Properties predicted by machine learning for known or invented materials (not calculations).

[ML-HSE06] Cu2BeSiS4 (I-42m), substitutional phosphorus on the silicon site (P_Si) (remark: further charges may be stable): (0/-) defect level above the top of the valence band = 1.48 eV
[ML-r²SCAN+rVV10 with HSE06 band edges] MgCd2Te3 (Cmc21), Fe on Cd's site (remark: further charges may be stable): (0/-) defect level above the top of the valence band = 2.01 eV
[ML-r²SCAN+rVV10 with HSE06 band edges] SSe5 (P-4m2), substitutional antimony on the selenium site (Sb_Se) (remark: further charges may be stable): (0/-) defect level above the top of the valence band = 0.86 eV
[ML-HSE06] PtSc2S4 (P-1), substitutional nickel on the platinum site (Ni_Pt) (remark: further charges may be stable): (0/-) defect level above the top of the valence band = 1.06 eV